ML estimates for known or invented materials (not first-principles results):

Calculations on a tantalum interstitial (Taᵢ) in Ga₄TaSb₃Te₁₆ (Cmc2₁) with ML-HSE (remark: further charges may be stable) yield a (+/0) level relative to the valence band maximum of 0.72 eV.
With ML-GGA-PBEsol, we obtain for La4TlCd3Pd10Rh2 (C2) a bulk resistivity at room temperature of 42.9 micro-ohm cm.
Calculations on the platinum titanium selenide PtTiSe₄ (C2/m) with ML-r2SCAN+rVV10 yield a predicted bandgap of 0.04 eV.
Calculations on the rubidium strontium nickel fluoride RbSr₂Ni₅F₁₅ (Cc) with ML-r2SCAN+U yield a CBM effective mass of 19.7 m0.
With ML-r²SCAN, we obtain for MnTl on amorphous Al2O3 (remark: a learned potential made the glass) a work of separation W_sep without relaxation of 0.24 J m⁻².
With ML-r2SCAN+rVV10, we obtain for a neutral vacant aluminum site (Va_Al) in Al₂TeSe₂ (Cmc2₁) (Al-rich) a ΔEf of 3.66 eV.
Calculations on the LSO(111̄)/dibarium silicide (010) [Pnma] heterointerface with ML-r2SCAN+rVV10 with HSE06 band edges yield a valence band lineup (film measured from the substrate) of -5.10 eV.
With ML-r2SCAN+rVV10, we obtain for ordered WSe₀.₅S₁.₅ (P3m1) a mean linear CTE at 300 K of 6.9 ppm/°C.
Calculations on gallium antimonide covered by amorphous indium oxide with ML-r2SCAN with hybrid band edges (remark: a learned potential made the glass; this method failed a lab check) yield a conduction band lineup (insulator measured from the semiconductor) of -1.02 eV.
Calculations on a neutral vacant manganese site (Va_Mn) in Ta-Mn-Pt compound TaMnPt₂ (P4/mmm) (Mn-rich) with ML-r²SCAN yield a ΔEf of 1.80 eV.
Calculations on Ca₃Mg₃Zn₇GeAu₆ (R3m) with ML-r²SCAN yield a free-carrier plasma frequency of 4.71 eV.
Calculations on the lithium copper iodide Li₄CuI₅ (R3m) with ML-r2SCAN+rVV10 yield an effective mass of a hole (m*h) of 2.02 m0.